| crystal | space group | method | v_t [km s⁻¹] |
|---|---|---|---|
| HfAuSb2 | P4/nmm | ML-r2SCAN | 1.6 |